Surrogate-model predictions

compound; method; remark; work of separation [J/m^2]
Fm-3m Al(111) on top of P4_2/nmc HfO2(001); ML-predicted r²SCAN+rVV10; this method failed a lab check: work of separation; 1.22
I-42d AgAlTe2(110) on top of Pm-3m CsBr(110); ML-predicted r²SCAN+rVV10; -; 0.24
Fm-3m LaSb(100) on top of P4/nmm BaZrN2(001); ML-predicted r²SCAN+rVV10; this method failed a lab check: work of separation; 0.61
P6_3/mmc Mg(0001) on top of P6_3mc CdSe(0001)A; ML-predicted r²SCAN+rVV10; this method failed a lab check: work of separation; 1.06
I4/mcm TiSb2(110) on P42/mnm SnO2(101); ML-predicted r²SCAN+rVV10; this method failed a lab check: work of separation; 3.06
Pmmn CuTe(001) on top of Cmcm YSi(010); ML-predicted r²SCAN+rVV10; -; 1.3
Pnma IrGe(001) on top of P-6m2 NbN(10-10); ML-predicted r²SCAN+rVV10; -; 1.86
Pm-3m YPt3(100) on top of I4/mcm Ni2B(101); ML-predicted r²SCAN+rVV10; -; 4.05
Pm-3m SrTl(110) on top of P4/mmm TiAlN2(110) [rock salt (100)]; ML-predicted r²SCAN+rVV10; -; 0.85
P4/mmm Ba2Nb5O9(001) on top of R-3m LaCuO2(01-12); ML-predicted r²SCAN+rVV10; this method failed a lab check: work of separation; 1.11
Im-3m Li(110) on P63mc MoN(10-11); ML-predicted r²SCAN+rVV10; -; 2.46
I-42d CuInS2(101) on top of I4_1/amd NbBO4(100); ML-predicted r²SCAN+rVV10; -; 0.41